Learned estimates of DFT results for possibly hypothetical materials (not simulated directly).

compound & space group & system & theory & remark & result \\
\hline
tetragonal Ba1 F1 Ga1 O4 Sr2 & I4/mcm & F vacancy defect (Vac_F), in the growth that favours it most & ML-r²SCAN with HSE06 band edges & further charges may be stable & defect formation energy at mid-gap 0.2 eV \\
β-Al1.5In0.5O3/β-Al0.75Ga1.25O3 on β-Al1.5Ga0.5O3(010) & - & - & an ML model of a dielectric-dependent hybrid+SOC & this method failed a lab check & conduction band step from β-Al1.5In0.5O3 to β-Al0.75Ga1.25O3 0.1 eV \\